Output of a DFT surrogate:

Task: estimate the ML-r2SCAN result for I dissolved in Cu at 750 K.
Answer: free energy of segregation to grain boundaries -1.27 eV